Estimates for ideal, clean interfaces

{"compound": "cubic HfN(100)/hexagonal ZrB2(10-11)", "method": "surrogate r2SCAN+rVV10", "work of separation [J/m²]": 2.65}
{"compound": "Pm-3m SrHg(111) on P63/mmc Sc2O2S(0001)", "method": "surrogate r2SCAN+rVV10", "remark": "this method failed a lab check: work of separation", "work of separation [J/m²]": 0.74}